Within ML-r2SCAN meta-GGA, hexagonal Fe4Al3Ge5 in P-6m2, #187 is found to have an interband ε2 (3 eV) of 22.3.
tetragonal Ti4CoRh3 in P4/mmm, #123 was studied in ML-r2SCAN meta-GGA, where its interband ε2 (3 eV) equals 22.5.
orthorhombic MgZr3Ga7Cu5 in Cmcm, #63 was studied in ML-r2SCAN meta-GGA, where its interband ε2 (3 eV) equals 17.1.
monoclinic Fe4RhCu4 in C2/m, #12 was studied in ML-r2SCAN meta-GGA, where its interband ε2 (3 eV) equals 13.5.